a-HfSiO4 with a crystalline Ru3Ni overlayer, with 2 interfacial O atoms per nm² / ML-DFT-r2SCAN (remark: a learned potential made the glass; this method failed a lab check) / effective workfunction Φ_eff 5.11 eV
Nb6C5(021) on LaCrO3(100) / ML-r²SCAN+rVV10 (remark: this method failed a lab check) / separation work 2.28 J/m²
melt-quenched amorphous TeZrSiGaOx (Te:Zr:Si:Ga = 30:29:27:14) / ML-r²SCAN+rVV10 (remark: a learned potential made the glass) / Young modulus 68 GPa
Ti2AlN(0001) on InF3(10-14) / ML-r²SCAN+rVV10 (remark: this method failed a lab check) / separation work 4.17 J/m²